| compound | space group | case | method | remark | result |
|---|---|---|---|---|---|
| Se6Si5 | C2/m | (10-1) surface | ML-r2SCAN+rVV10 | - | WF 4.79 eV |
| Ag(001) on LiAlO2(100) (γ-LiAlO2 structure) | - | - | ML-r2SCAN+rVV10 | this method failed a lab check | work of separation 0.50 J/m2 |
| amorphous Se-Ge-Te-S (22 at.% Ge, 10 at.% Te and 8 at.% S, balance Se) | - | - | ML-DFT (r2SCAN) | a learned potential made the glass | total dielectric constant (electronic + ionic) 8.9 |
| amorphous Te-Zr-Ti-In (18 at.% Zr, 17 at.% Ti and 5 at.% In, balance Te) | - | - | ML-r2SCAN+rVV10 | a learned potential made the glass | modulus of elasticity 37.2 GPa |
| Li8O6Sn | Cmmm | - | ML-DFT (r2SCAN) | - | electron effective mass 0.60 m_e |
| SiO2/HfO2 (amorphous, dipole layer: Tl oxide, cation dose: 3.6×10¹⁴/cm²) | - | - | ML-DFT (r2SCAN) | a learned potential made the glass; this method failed a lab check; the HfO2 is largely crystalline | Vth change -1.157 V |
| MnNiO6Se | P-31c | - | ML-r2SCAN+U | without LO-TO splitting | top zone-centre optical mode 704 1/cm |
| CaH3IO6 | R3 | (0001) surface | ML-DFT (r2SCAN) | - | ionisation energy 6.65 eV |
| In0.3125Ga0.6875As/InAs on GaSb(001) | - | - | ML-HSE06+SOC | this method failed a lab check | VBO (first layer relative to the second layer) 0.24 eV |
| LiO6SbTe | R3 | - | ML-DFT (r2SCAN) | - | elastic shear modulus 92 GPa |
| K0.5Ag0.5NbO3/LaScO3 on SrTiO3(001) | - | - | an ML model of a dielectric-dependent hybrid+SOC | this method failed a lab check | VBO (first layer relative to the second layer) 0.41 eV |
| AlFeS5Sr2 | P21/c | - | ML-r2SCAN+U | - | electron effective mass 18.0 m_e |
| F4MoO2Tl2 | Ama2 | - | ML-r2SCAN+D4 | - | elastic shear modulus 11.3 GPa |
| PdSe3Si | P4212 | - | ML-HSE06, on the structure from r2SCAN+rVV10 | - | high-frequency dielectric constant (HSE06) 7.46 |
| bct In (101)/cubic SrO (100) interface | - | - | ML-r2SCAN+rVV10 with HSE06 band edges | this method failed a lab check | φBn 1.65 eV |
| C10H12ClNO4 | P-1 | - | ML-r2SCAN+rVV10 | - | formation energy -0.33 eV/atom |
| Zr | P63/mmc | isolated Mn solute atom | ML-DFT (r2SCAN) | - | enthalpy of dissolution of the solute from its elemental form 0.36 eV |
| K4LiTl4Ag3F24 | C2 | Ag and K on each other's sites, charge: 0 | ML-DFT (r2SCAN) | - | site-exchange energy for two neighboring atoms 0.93 eV |
| ZnxCd1−xSe (x = 0.3125)–AlAs heterointerface, (001) orientation, at the in-plane lattice constant of AlAs0.6875Sb0.3125 | - | - | ML-HSE06+SOC | this method failed a lab check | VBO (first layer relative to the second layer) -0.43 eV |
| K5Rb4LaH12 | I-42m | - | ML-r2SCAN+rVV10 | - | predicted band gap 3.10 eV |
| O6WY2 | P42/mnm | (100) surface, from the bulk band edges | ML-hybrid DFT (HSE06) | - | ionisation energy 8.41 eV |
| monoclinic Cu2SiSe3 (010)/orthorhombic SrSi6N8 (100) junction | - | - | ML-r2SCAN+rVV10 with HSE06 band edges | - | VBO (film relative to the substrate) 2.01 eV |
| Ac4N3Sc2Sr3 | P63/mmc | - | ML-DFT (PBEsol) | - | predicted band gap 0.00 eV |
| CuPtSSe | C2/c | copper diffusion via vacancies, path: the easiest | ML-r2SCAN on a learned potential's paths | - | migration energy barrier 0.94 eV |
| cubic LiBr (100)/hexagonal MoS2 (0001) interface | - | - | ML-r2SCAN+rVV10 | this method failed a lab check | work of separation 0.26 J/m2 |
| hexagonal MoN (10-10)/cubic SrZrO3 (100) interface | - | - | ML-r2SCAN+rVV10 | this method failed a lab check | work of separation 2.21 J/m2 |
| Ni3Sn4/Si (100), with interfacial Ba | - | - | ML-r2SCAN with HSE06 band edges | this method failed a lab check | φBn 0.42 eV |
| Li2AgF6 | P-1 | (01-1) surface | ML-DFT (r2SCAN) | - | ionisation energy 8.97 eV |
| MgS1−xTex (x = 0.0625)–AlP heterointerface, (001) orientation, at the in-plane lattice constant of GaAs | - | - | ML-HSE06+SOC | this method failed a lab check | VBO (first layer relative to the second layer) -1.00 eV |
| Pa2Ir2Sn | P4/mbm | - | ML-DFT (r2SCAN) | - | ωp 3.11 eV |
| Ba2CdO6W | I4/m | - | ML-DFT (r2SCAN) | - | optical dielectric constant 4.50 |
| Mg2O4Si | Fd-3m | (100) surface, from the bulk band edges | ML-hybrid DFT (HSE06) | - | ionisation energy 9.93 eV |